Surrogate-model predictions for materials that may not exist (not first-principles results).

ML-r2SCAN predicts that KRh4Sb12 [Im-3] has a modulus of elasticity in shear of 48.0 GPa.